Q: What does ML-DFT-r2SCAN give for a-SiO₂ with an In₃Pt metal gate (remark: a learned potential made the glass)?
A: The unrelaxed work of separation is 0.1 J/m^2.

Q: What does ML-r²SCAN+rVV10 with HSE06 band edges give for Al (111) [Fm3̄m] on top of AgCl (100) [Fm3̄m] (remark: this method failed a lab check)?
A: The electron barrier height is 0.8 eV.